- Ca2TiO4 (space group P4_122), Ca–Ti exchange defect, charge: 0: ML-r²SCAN defect formation energy E_form of a closely spaced antisite pair 1.71 eV
- Sr2InGa3O8 (space group P4/mmm), Sr and In on each other's sites, charge: 0: ML-r2SCAN+U defect formation energy E_form of a closely spaced antisite pair 1.78 eV
- LaDyS3 (space group Ibca), La–Dy exchange defect, charge: 0: ML-r²SCAN defect formation energy E_form of a closely spaced antisite pair 0.09 eV
- Hf4PdC3 (space group P-3m1), C–Pd exchange defect, charge: 0: ML-r²SCAN defect formation energy E_form of a closely spaced antisite pair 3.36 eV
- ScAu2 (space group I4/mmm), Au–Sc exchange defect, charge: 0: ML-r²SCAN defect formation energy E_form of a closely spaced antisite pair 3.01 eV
- Rb2LiInF6 (space group Fm-3m), F–In exchange defect, charge: 0: ML-r²SCAN defect formation energy E_form of a closely spaced antisite pair 7.85 eV
- Be4Si2SnGeN8 (space group C2/c), Si and Sn on each other's sites, charge: 0: ML-r²SCAN defect formation energy E_form of a closely spaced antisite pair -0.23 eV
- Ba7Nb10Ge2Pd (space group Pmm2), Nb and Ba on each other's sites, charge: 0: ML-r²SCAN defect formation energy E_form of a closely spaced antisite pair 2.63 eV
- LiScSe2 (space group R-3m), Li and Sc on each other's sites, charge: 0: ML-r²SCAN defect formation energy E_form of a closely spaced antisite pair 1.15 eV
- Nb3NiB3 (space group Cmcm), Nb–Ni exchange defect, charge: 0: ML-r²SCAN defect formation energy E_form of a closely spaced antisite pair 3.47 eV
- ZnHfO3 (space group R3c), Hf and Zn on each other's sites, charge: 0: ML-r²SCAN defect formation energy E_form of a closely spaced antisite pair 0.49 eV
- CaIn2P2 (space group P6_3/mmc), P–In exchange defect, charge: 0: ML-r2SCAN+rVV10 defect formation energy E_form of a closely spaced antisite pair 3.51 eV
- OsSbS (space group P2_1/c), Os–Sb exchange defect, charge: 0: ML-r²SCAN defect formation energy E_form of a closely spaced antisite pair 5.61 eV
- MgCdO2 (space group R-3m), Mg–Cd exchange defect, charge: 0: ML-r²SCAN defect formation energy E_form of a closely spaced antisite pair 0.06 eV
- Hf3GeO8 (space group Immm), Ge–Hf exchange defect, charge: 0: ML-r²SCAN defect formation energy E_form of a closely spaced antisite pair 0.67 eV
- K9CaGa3Si5O20 (space group Pna2_1), Ga–K exchange defect, charge: 0: ML-r²SCAN defect formation energy E_form of a closely spaced antisite pair 2.84 eV